CdGeSr2Te5 [Cmc2_1] by ML-r2SCAN+rVV10 (remark: probably metallic, and in good metals electrons carry most of the heat) => minimum lattice thermal conductivity κ_min 0.342 W/m-K
Sc-Os-Pt compound Sc8OsPt2 [C2/m] by ML-r²SCAN => density of electronic states at εF 0.84 per eV per atom
Sc-Mg-Al compound Sc3MgAl2 [P-3m1] by ML-r²SCAN => avg. Im ε_inter for λ from 800 to 2500 nm 22.2
Br4Cs2O2Te [C2/m] by ML-r2SCAN+rVV10 => single-crystal elastic constant C33 28 GPa